FeCo6Al3 (P21/m)
functional: ML-r2SCAN
estimated VBM–CBM gap: 0.00 eV

orthorhombic Nb5B6(010)/cubic Bi4Si3O12(110)
functional: ML-r2SCAN+rVV10 with HSE06 band edges
remark: this method failed a lab check
electron Schottky barrier: 2.01 eV

TlCoTiS3 (P21/m)
functional: ML-r2SCAN
mh*: 3.7 m₀

tricopper arsenide (Pmmn)
functional: ML-r2SCAN+rVV10
bulk modulus B0: 131 GPa

Ge0.75Ta0.25O1.222N0.602 glass
functional: an ML model of a learned potential
mass density: 4.95 g/cm^3

63.6P2O5·19.8SnO2·14.9SiO2·1.7Al2O3 glass
functional: ML-r2SCAN
remark: a learned potential made the glass
static relative permittivity εr: 5.68

Al0.625Ga0.375N/In0.0625Al0.375Ga0.5625N on AlN(0001)
functional: ML-HSE06 + spin-orbit coupling
remark: this method failed a lab check
VBO (Al0.625Ga0.375N relative to In0.0625Al0.375Ga0.5625N): -0.40 eV

interface of Ba0.5Pb0.5Sn0.5Ti0.5O3 with LaScO3 on a (001) PrScO3 substrate
functional: an ML model of a dielectric-dependent hybrid + spin-orbit coupling
remark: this method failed a lab check
CBO (LaScO3 relative to Ba0.5Pb0.5Sn0.5Ti0.5O3): 1.89 eV